Estimated by a model fitted to DFT

ML-r²SCAN+rVV10 run on tetragonal PbTiO₃(210)/cubic PbS(110) interface finished: interface separation energy = 0.8 J/m²